* Rb4BaNa6Cd4Hg3F26 (space group I222): ML-HSE06 estimated min. direct gap (incl. SOC) 4.54 eV
* As4 In2 Sr3 (space group Pnnm, orthorhombic), indium self-interstitial (In_i), at the chemical potential limit most favorable to the defect: ML-r2SCAN+rVV10 with HSE06 band edges (remark: further charges may be stable) formation energy in the 0 charge state with the Fermi level at the valence band maximum 2.47 eV